Surrogate-model predictions

## film of defect chalcopyrite ZnIn2Te4(001) on tetragonal InGaAs2(100) [zincblende (110)]
ML-estimated r²SCAN+rVV10 results
work of separation per unit area: 0.62 J/m2

## film of trigonal ZrS2(0001) on cubic GaN(110)
ML-estimated r²SCAN+rVV10 results
work of separation per unit area: 0.44 J/m2

## film of TaN(10-11) [P-6m2] on hexagonal ScTe(10-10)
ML-estimated r²SCAN+rVV10 results
work of separation per unit area: 1.79 J/m2

## film of orthorhombic PtO2(110) on tetragonal K2PtCl4(001)
ML-estimated r²SCAN+rVV10 results
work of separation per unit area: 0.39 J/m2

## film of tetragonal TaP(001) on trigonal SrMg2Bi2(10-11)
ML-estimated r²SCAN+rVV10 results
remark: this method failed a lab check: work of separation
work of separation per unit area: 1.98 J/m2

## film of cubic Fe4N(100) on hexagonal WS2(0001)
ML-estimated r²SCAN+rVV10 results
remark: this method failed a lab check: work of separation
work of separation per unit area: 1.44 J/m2

## Cmcm Nb2B3(010) on P63/mmc Zr(10-10)
ML-estimated r²SCAN+rVV10 results
work of separation per unit area: 4.21 J/m2

## film of trigonal Ti3O(10-11) on monoclinic Ni3Sn4(100)
ML-estimated r²SCAN+rVV10 results
work of separation per unit area: 3.7 J/m2

## film of monoclinic HfTe3(001) on cubic ScAl3(100)
ML-estimated r²SCAN+rVV10 results
work of separation per unit area: 1.03 J/m2

## film of CsCl-type ErMg(100) on cubic TiN(100)
ML-estimated r²SCAN+rVV10 results
work of separation per unit area: 2.11 J/m2

## film of B2 PrHg(110) on monoclinic TiO(20-1)
ML-estimated r²SCAN+rVV10 results
work of separation per unit area: 1.78 J/m2

## film of tetragonal BaCu2O2(001) on trigonal MgI2(01-11)
ML-estimated r²SCAN+rVV10 results
work of separation per unit area: 0.84 J/m2

## film of Cu3Au-type HfIr3(110) on cubic ScAuSn(110)
ML-estimated r²SCAN+rVV10 results
remark: this method failed a lab check: work of separation
work of separation per unit area: 4.03 J/m2

## film of hexagonal Ta4AlC3(0001) on trigonal Co2AlSi2(01-11)
ML-estimated r²SCAN+rVV10 results
work of separation per unit area: 4.41 J/m2

## film of orthorhombic ScGe2(010) on tetragonal Mn2Au(001)
ML-estimated r²SCAN+rVV10 results
work of separation per unit area: 2.9 J/m2

## film of orthorhombic VB(010) on cubic CoGa(110)
ML-estimated r²SCAN+rVV10 results
work of separation per unit area: 4.27 J/m2

## P4/nmm SnO(001) on R-3m Ca2PI(10-14)
ML-estimated r²SCAN+rVV10 results
work of separation per unit area: 0.31 J/m2

## film of monoclinic MgWO4(110) on orthorhombic Sr2SnS4(010)
ML-estimated r²SCAN+rVV10 results
work of separation per unit area: 0.65 J/m2

## film of body-centered cubic V(110) on orthorhombic Y3TaO7(110)
ML-estimated r²SCAN+rVV10 results
remark: this method failed a lab check: work of separation
work of separation per unit area: 2.65 J/m2

## film of hexagonal Pm(0001) on L12 ThRh3(111)
ML-estimated r²SCAN+rVV10 results
work of separation per unit area: 3.31 J/m2

## film of C49 HfGe2(010) on rhombohedral HgIn(01-12)
ML-estimated r²SCAN+rVV10 results
work of separation per unit area: 1.62 J/m2

## film of orthorhombic Ru5Si3(010) on tetragonal CaMoO4(101)
ML-estimated r²SCAN+rVV10 results
remark: this method failed a lab check: work of separation
work of separation per unit area: 0.97 J/m2

## film of monoclinic Nb2O5(111) on cubic BeSe(110)
ML-estimated r²SCAN+rVV10 results
work of separation per unit area: 0.59 J/m2

## I41/amd Sn(100) on C2/m Nb6C5(11-1)
ML-estimated r²SCAN+rVV10 results
work of separation per unit area: 2.47 J/m2